Estimates for ideal, clean interfaces

AuSn(10-11) on top of ZrB2(10-11) by ML-estimated r2SCAN+rVV10 -> work of separation 2.29 J/m^2
Mo(100) on top of FePt(101) by ML-estimated r2SCAN+rVV10 -> work of separation 4.24 J/m^2